Machine-learning estimates for real and hypothetical materials (not first-principles results).

When the (211) surface of NaCl-type LuN (from the bulk band edges) is calculated with ML-r2SCAN, the electron affinity is 2.82 eV. When the (100) surface of monoclinic LiZnBH$_{4}$Cl$_{2}$ [P2$_{1}$/m, no. 11] (from the bulk band edges) is calculated with ML-r2SCAN, the electron affinity is 2.08 eV. When the (001) surface of Li2BeO2 [Pmma] (from the bulk band edges) is calculated with ML-r2SCAN, the electron affinity is -0.85 eV. We ran ML-HSE06 on a (001)-oriented LaGdMg2O5 surface [C2] (from the bulk band edges) and found that its electron affinity is 0.45 eV. We ran ML-r²SCAN+U on the (231) surface of Ca3Mn2CuGe2O10 [P1] (from the bulk band edges) and found that its electron affinity is 3.73 eV. We ran ML-r2SCAN on the (001) surface of tetragonal Ag$_{2}$PoSnS$_{4}$ [I-42m, no. 121] (from the bulk band edges) and found that its electron affinity is 4.48 eV. When the (001) surface of POF3 [P-1] (from the bulk band edges) is calculated with ML-r²SCAN+rVV10, the electron affinity is 2.04 eV. When the (101) surface of tetragonal Si$_{2}$BP [I-42d, no. 122] (from the bulk band edges) is calculated with ML-r2SCAN, the electron affinity is 4.57 eV. We ran ML-r²SCAN+rVV10 on the (01-12) surface of Ge3P2S6 [R-3m] (from the bulk band edges) and found that its electron affinity is 4.16 eV. We ran ML-r2SCAN on the (110) surface of CaO [Pm-3m] (from the bulk band edges) and found that its electron affinity is 0.29 eV. We ran ML-r²SCAN+rVV10 on the (100) surface of tetragonal SmAgSe$_{2}$ (samarium silver selenide) [P-42$_{1}$m, no. 113] (from the bulk band edges) (remark: 4f levels left out) and found that its electron affinity is 4.33 eV. When the (10-14) surface of La3AlO6 [R-3] (from the bulk band edges) is calculated with ML-HSE06, the electron affinity is -0.33 eV. When the (010) surface of orthorhombic CaBiNbO$_{5}$ (calcium bismuth niobium oxide) [Pbca, no. 61] (from the bulk band edges) is calculated with ML-r2SCAN, the electron affinity is 2.08 eV. When the (10-1) surface of monoclinic Sn$_{2}$Mg$_{2}$AsP$_{3}$ [C2, no. 5] (from the bulk band edges) is calculated with ML-HSE06, the electron affinity is 3.77 eV. We ran ML-HSE06 on the (001) surface of Bi4MgSe8 [P-1] (from the bulk band edges) and found that its electron affinity is 4.25 eV. When the (001) surface of BaMoOF4 [Pbcm] (from the bulk band edges) is calculated with ML-r²SCAN+U, the electron affinity is 4.60 eV. We ran ML-HSE06 on the (100) surface of cubic S$_{4}$P$_{6}$N$_{12}$Se [I-43m, no. 217] (from the bulk band edges) and found that its electron affinity is 2.32 eV. We ran ML-HSE06 on the (001) surface of tetragonal Sr$_{2}$TeO [P4/mmm, no. 123] (from the bulk band edges) and found that its electron affinity is 2.08 eV. We ran ML-HSE06 on the (100) surface of monoclinic SiH$_{3}$F [P2$_{1}$/c, no. 14] (from the bulk band edges) and found that its electron affinity is 1.24 eV. When the (100) surface of monoclinic Sr$_{2}$V$_{3}$O$_{9}$ (strontium vanadium oxide) [P2$_{1}$, no. 4] (from the bulk band edges) is calculated with ML-HSE06, the electron affinity is 4.13 eV. When the (011) surface of orthorhombic Ag$_{2}$TiO$_{3}$ (silver titanium oxide) [P2$_{1}$2$_{1}$2$_{1}$, no. 19] (from the bulk band edges) is calculated with ML-r2SCAN, the electron affinity is 4.04 eV. We ran ML-r²SCAN+rVV10 on the (110) surface of cubic Cs$_{2}$PtF$_{6}$ (cesium platinum fluoride) [Fm-3m, no. 225] (from the bulk band edges) and found that its electron affinity is 4.15 eV. We ran ML-r²SCAN+rVV10 on the (11-1) surface of S12H12Br4Cu2N6 [C2/c] (from the bulk band edges) and found that its electron affinity is 4.55 eV. We ran ML-r2SCAN on the (101) surface of orthorhombic IrCuSiS$_{4}$ [Imma, no. 74] (from the bulk band edges) and found that its electron affinity is 4.05 eV.